Approximate values: calculated results with some random noise added.

With approximate r²SCAN, the segregation energy from bulk Si for the sodium interstitial defect at the interface formed by Si0.5Ge0.5 on the (110) face of silicon (0.6 x 10^14 cm^-2) (remark: the alloy is an ordered stand-in) is -0.40 eV.
The approximate HSE functional places the segregation energy from bulk Ge for interstitial Cl at the Ge/Si(111) interface (1.95 x 10^14 cm^-2) (remark: another sort of site lies lower) at 0.02 eV.
According to approximate r²SCAN, the segregation energy from bulk Si for C incorporated on Ge or Si sites at the boundary between the Si0.5Ge0.5 layer and the underlying Si(001) (0.84 x 10^14 cm^-2) (remark: the alloy is an ordered stand-in) equals about 0.0 eV.
As for the Si0.5Ge0.5/Ge(001) heterojunction with an interfacial Ge or Si atom replaced by Al (0.78 x 10^14 cm^-2) (remark: the alloy is an ordered stand-in), the segregation energy from bulk Ge with approximate r²SCAN comes out at about -0.02 eV.
In this work, the impurity segregation energy (interface minus bulk In0.5Al0.5P) for the In0.5Al0.5P/In0.5Ga0.5P(001) heterojunction with an interfacial Te_P defect (1.55 x 10^14 cm^-2) at the approximate HSE level is -0.15 eV.
Checked the approximate r²SCAN segregation energy from bulk Si for an interfacial Sn_Ge or Sn_Si defect in the Ge/Si(001) heterostructure (1.69 x 10^14 cm^-2) and got -0.08 eV.
Method: approximate r²SCAN; property: segregation energy from bulk Si; structure: Bi incorporated on Ge or Si sites at the boundary between the Si0.75Ge0.25 layer and the underlying Si(001) (1.69 x 10^14 cm^-2) (remark: the alloy is an ordered stand-in); value: about -0.08 eV.
Approximate r²SCAN predicts the impurity segregation energy (interface minus bulk GaN) for a substitutional Sn impurity (Al or Ga site) at the AlN/GaN(0001) interface (2.85 x 10^14 cm^-2) to be 0.10 eV.
At the approximate r²SCAN level, the segregation energy from bulk Ge for an interfacial Bi_Ge or Bi_Si defect in the Ge/Si(111) heterostructure (1.95 x 10^14 cm^-2) is -0.13 eV.
Turning to As_Ge or As_Si at the Ge/Si0.25Ge0.75(001) heterointerface (1.59 x 10^14 cm^-2) (remark: the alloy is an ordered stand-in), the approximate HSE segregation energy from bulk Ge amounts to -0.05 eV.
As for Tl in place of Ge or Si at the interface of Si0.5Ge0.5 on Si(110) (1.19×10¹⁴ per cm²) (remark: the alloy is an ordered stand-in), the impurity segregation energy (interface minus bulk Si0.5Ge0.5) with approximate r²SCAN comes out at 0.1 eV.
Estimated impurity segregation energy (interface minus bulk Si0.75Ge0.25) for Ga incorporated on Ge or Si sites at the boundary between the Si0.75Ge0.25 layer and the underlying Si(110) (1.19 x 10^14 cm^-2) (remark: the alloy is an ordered stand-in) (approximate r²SCAN): about 0.1 eV.
According to approximate r²SCAN, the impurity segregation energy (interface minus bulk GaP) for the copper interstitial defect at the interface formed by GaP on the (001) face of silicon (1.69 x 10^14 cm^-2) equals -0.71 eV.
Question: For Se in place of Ge or Si at the interface of Si0.5Ge0.5 on Ge(001) (0.78×10¹⁴ per cm²) (remark: the alloy is an ordered stand-in), what is the segregation energy from bulk Ge in approximate r²SCAN? Answer: about -0.16 eV.
Property: segregation energy from bulk Ge; system: an interfacial Sn_Ge or Sn_Si defect in the Ge/Si(110) heterostructure (1.59 x 10^14 cm^-2); approximate r²SCAN value: about 0.0 eV.
What does approximate HSE give for the impurity segregation energy (interface minus bulk In0.5Ga0.5As) of F_i at the In0.5Ga0.5As/InP(001) heterointerface (1.43 x 10^14 cm^-2)? -0.1 eV.
Here the segregation energy from bulk Si for Mg incorporated on Ge or Si sites at the boundary between the Si0.75Ge0.25 layer and the underlying Si(001) (1.69 x 10^14 cm^-2) (remark: the alloy is an ordered stand-in) is given by approximate HSE as -0.3 eV.
Applied to Al incorporated on Ge or Si sites at the boundary between the Si0.5Ge0.5 layer and the underlying Si(110) (1.19 x 10^14 cm^-2) (remark: the alloy is an ordered stand-in), approximate HSE gives the impurity segregation energy (interface minus bulk Si0.5Ge0.5) as about 0.06 eV.
